According to ML-DFT (r2SCAN), CaAcGa3S7 in P21, #4 has an unsigned hydrostatic piezo coefficient d_h of 2.46 pC/N.
According to ML-DFT (r2SCAN), LiBPO4F in Cc has an unsigned hydrostatic piezo coefficient d_h of 2.35 pC/N.
According to ML-DFT (r2SCAN), La3Fe5HfO14 in P321, #150 has an unsigned hydrostatic piezo coefficient d_h of 0.00 pC/N.
According to ML-r²SCAN+U and HSE06, GaWTiO6 in P21, #4 has an unsigned hydrostatic piezo coefficient d_h of 1.28 pC/N.
At the ML-r²SCAN+U and HSE06 level, CrTiVSe4 in Cm, #8 shows an unsigned hydrostatic piezo coefficient d_h of 1.39 pC/N.
At the ML-r²SCAN+rVV10 and r²SCAN level, SrLaAsTe in R3m, #160 shows an unsigned hydrostatic piezo coefficient d_h of 0.31 pC/N.
According to ML-r²SCAN+U and HSE06, Zr15ThO32 in P1 has an unsigned hydrostatic piezo coefficient d_h of 1.63 pC/N.
According to ML-DFT (r2SCAN), NaMg2AsO4 in Pmn21, #31 has an unsigned hydrostatic piezo coefficient d_h of 3.98 pC/N.
At the ML-r²SCAN+rVV10 and r²SCAN level, ZnInGaTe4 in I-4 shows an unsigned hydrostatic piezo coefficient d_h of 0.00 pC/N.
According to ML-r²SCAN+U and HSE06, BiFe2ScO6 in R3, #146 has an unsigned hydrostatic piezo coefficient d_h of 9.62 pC/N.
At the ML-DFT (r2SCAN) level, AlBN2 in Pmc21, #26 shows an unsigned hydrostatic piezo coefficient d_h of 1.03 pC/N.
At the ML-r²SCAN and HSE06 level, Sr3AlVS7 in P63 shows an unsigned hydrostatic piezo coefficient d_h of 6.24 pC/N.
At the ML-DFT (r2SCAN) level, LuGa3(BO3)4 in P21, #4 shows an unsigned hydrostatic piezo coefficient d_h of 0.24 pC/N.
According to ML-r²SCAN+rVV10 and r²SCAN, AlSbSe3S in P1 has an unsigned hydrostatic piezo coefficient d_h of 3.41 pC/N.
At the ML-DFT (r2SCAN) level, SrB5O7F3 in Cmc21 shows an unsigned hydrostatic piezo coefficient d_h of 6.66 pC/N.
At the ML-r²SCAN+rVV10 and r²SCAN level, ordered Mg0.5Cd0.5S0.25Se0.75 in C2, #5 shows an unsigned hydrostatic piezo coefficient d_h of 0.09 pC/N.